{"compound": "SbAgMnCl6", "space_group": "P-31c", "method": "ML-r2SCAN+U+rVV10", "ΔE to next VB (same spin) [eV]": 0.005}